- HgMgTe2 [I-42d]: ML-HSEsol (remark: without LO-TO splitting) highest Γ-point phonon frequency 262 cm⁻¹
- GaMgAt5 [C2/m]: ML-DD-r2SCANH with spin-orbit coupling predicted bandgap energy 2.02 eV
- In4Pd15V [P4/mmm], (110) slab: ML-r2SCAN meta-GGA E_ads of CH3 (r2SCAN) 0.44 eV
- crystalline Cu3Pd deposited on a-HfO2: ML-r2SCAN meta-GGA (remark: a learned potential made the glass) work of separation W_sep without relaxation 0.96 J/m2
- amorphous Si82Mg9Sr5Hf4 oxide: ML-r2SCAN meta-GGA (remark: a learned potential made the glass) formation energy -2.95 eV per atom
- tetragonal ZnGeAs2(101)/orthorhombic InPO4(010) interface: ML-r2SCAN+rVV10 with HSE06 band edges barrier height for holes going from ZnGeAs2 to InPO4 3.03 eV
- Rb2MnHf2Se6 [C2/m]: ML-r2SCAN meta-GGA effective mass of holes 4.0 m_0
- SrZr0.25Hf0.75O3/LaGaO3 heterojunction grown on CaSn0.25Ti0.75O3(001): an ML model of a dielectric-dependent hybrid + SOC (remark: this method failed a lab check) barrier height for holes going from SrZr0.25Hf0.75O3 to LaGaO3 -0.28 eV